# Learned estimates of DFT results for possibly hypothetical materials

Y3Mg3PtNi2 in P2/m by ML-r2SCAN → states at Fermi level with spin-orbit coupling 0.74 per eV per atom